Predictions of a model fitted to DFT for known or invented materials:

[ML-r2SCAN with hybrid band edges] amorphous Ga0.9Si0.1O1.13Mg0.28 on monolayer WS2 (remark: a learned potential made the glass; this method failed a lab check): ΔE_c (insulator minus the semiconductor) = 0.66 eV